Approximate values from a learned model for real and hypothetical materials (not simulated directly).

At the ML-r2SCAN with HSE06's shift level, amorphous Hf48Ta38Ti14 oxide (remark: a learned potential made the glass; this method failed a lab check) shows an estimated optical band gap (Tauc) of 4.47 eV.
At the ML-r²SCAN level, a dilute In dopant in body-centered cubic Nb shows a heat of solution with respect to the pure elemental solute of -0.33 eV.
According to ML-r2SCAN+U, O3TiTl2 [Pnma, No. 62] has an estimated band gap of 2.33 eV.
According to ML-r2SCAN with HSE06 band edges, Fe on Mg's site in MgS [R3m] (remark: further charges may be stable) has a transition level ε(0/-) measured from the VBM of 4.17 eV.
According to ML-r²SCAN, a Bi3Ca3Pd(201) slab [C2/m, No. 12] has a workfunction of 3.30 eV.
According to ML-HSE06, Ca2ZnAs2 [Ibam] has an estimated band gap of 1.33 eV.
According to ML-r2SCAN with hybrid band edges, a film of a-Al0.9Zr0.1O1.55 on GaSb (remark: a learned potential made the glass; this method failed a lab check) has a conduction band offset (CBO, barrier for electrons) of 2.50 eV.
At the ML-r2SCAN+rVV10 level, LaPb3 (110) on top of ZrPtGe (100), lattice match 2 (remark: this method failed a lab check) shows an interface separation energy of 2.59 J m⁻².
According to ML-r2SCAN+rVV10, amorphous Zn63Sn22Ga15 oxide (remark: a learned potential made the glass) has an E of 106 GPa.
At the ML-r2SCAN and HSE06 level, CaMnOSe [P21/m, No. 11] shows an electronic dielectric constant of 4.51.
At the ML-r²SCAN level, CaCu2Mg4 [P42/mnm, No. 136] shows a shear modulus μ of 21.7 GPa.
At the ML-HSE06 level, BaCoGeO4 [P63, No. 173] shows an estimated band gap of 3.81 eV.